Machine-learning estimates, not calculations

{"formula": "2H-MoS2", "case": "Al at a Mo site next to Nb replacing a Mo atom", "xc": "estimated HSE06", "remark": "shallow levels aren't counted", "ε(-1/-2) referenced to the valence band edge [eV]": 0.35}